| crystal | theory | remark | mass per unit volume [g/cc] |
|---|---|---|---|
| a-SnLaInGaOx (Sn:La:In:Ga = 44:24:18:14) | ML-r2SCAN+rVV10 | a learned potential made the glass | 6.38 |
| amorphous silicon tantalum hafnium oxide (Ta/(Si+Ta+Hf) = 0.11, Hf/(Si+Ta+Hf) = 0.1) | ML-r2SCAN+rVV10 | a learned potential made the glass | 3.38 |
| amorphous B40Si34Sr26 oxide | ML-r2SCAN+rVV10 | a learned potential made the glass | 2.93 |
| amorphous Sb29Ge9Te39S23 | ML-r2SCAN+rVV10 | a learned potential made the glass | 5.10 |
| amorphous Ga60S25Te15 | ML-r2SCAN+rVV10 | a learned potential made the glass | 4.75 |
| a-Sn–Ge–Te–Se (12 at.% Sn, 21 at.% Ge, 24 at.% Te and 43 at.% Se) | ML-r2SCAN+rVV10 | a learned potential made the glass | 4.98 |
| a-Ta–B–P (24 at.% Ta, 10 at.% B and 66 at.% P) | ML-r2SCAN meta-GGA | a learned potential made the glass | 6.93 |
| a-Nb–Si–Te (62 at.% Nb, 11 at.% Si and 27 at.% Te) | ML-r2SCAN+rVV10 | a learned potential made the glass | 7.26 |
| a-Hf-Lu-O-N (cation ratio Hf:Lu = 63:37, N/(N+O) = 0.5) | ML-r2SCAN+rVV10 | a learned potential made the glass | 9.92 |
| a-La–As–Se (33 at.% La, 48 at.% As and 19 at.% Se) | ML-r2SCAN+rVV10 | a learned potential made the glass | 5.81 |
| amorphous Al64Si36 oxynitride with 22% N | ML-r2SCAN+rVV10 | a learned potential made the glass | 2.95 |
| amorphous Zn77Al14In9 oxide | ML-r2SCAN+rVV10 | a learned potential made the glass | 5.30 |
| amorphous Ge45Se47S8 | ML-r2SCAN+rVV10 | a learned potential made the glass | 4.49 |
| amorphous tin hafnium zirconium oxide (Sn0.42Hf0.36Zr0.22O2) | ML-r2SCAN+rVV10 | a learned potential made the glass | 7.34 |
| amorphous hafnium silicon oxide (Hf0.87Si0.13O2) | ML-r2SCAN+rVV10 | a learned potential made the glass | 8.56 |
| a-SiNbHfYOx (Si:Nb:Hf:Y = 31:30:23:16) | ML-r2SCAN+rVV10 | a learned potential made the glass | 4.99 |
| a-Ge–As–S (15 at.% Ge, 42 at.% As and 43 at.% S) | ML-r2SCAN+rVV10 | a learned potential made the glass | 3.53 |
| amorphous Co–Hf–B alloy (64 at.% Co, 5 at.% Hf and 31 at.% B) | ML-r2SCAN meta-GGA | a learned potential made the glass | 8.74 |
| amorphous titanium hafnium oxide (Ti0.68Hf0.32O2) | ML-r2SCAN+rVV10 | a learned potential made the glass | 5.83 |
| amorphous Si75Ca17Al8 oxide | ML-r2SCAN+rVV10 | a learned potential made the glass | 2.45 |
| amorphous Si95Zr5 oxynitride with 20% N | ML-r2SCAN+rVV10 | a learned potential made the glass | 2.55 |
| a-Ge–Si–Se (35 at.% Ge, 23 at.% Si and 42 at.% Se) | ML-r2SCAN+rVV10 | a learned potential made the glass | 4.14 |
| a-Hf-Y-Si-O-N (cation ratio Hf:Y:Si = 50:39:11, N/(N+O) = 0.5) | ML-r2SCAN+rVV10 | a learned potential made the glass | 7.39 |
| a-In–Te–Se (6 at.% In, 82 at.% Te and 12 at.% Se) | ML-r2SCAN+rVV10 | a learned potential made the glass | 5.67 |